Estimates, from a fitted model

Each compound, then its ML-estimated band-gap energy [electron volts]
GePbSe3 = 1.6
Ba0.98Ca0.02O = 4.2
AlP0.54Sb0.46 = 1.8
BaDyAgSe3 = 2.1
Ba2ScPO6 = 5.1
Ce3ZrO7 = 2.7
LiGe1.97Sn0.03N3 = 3.9
Zn0.01In0.99P0.99S0.01 = 1.4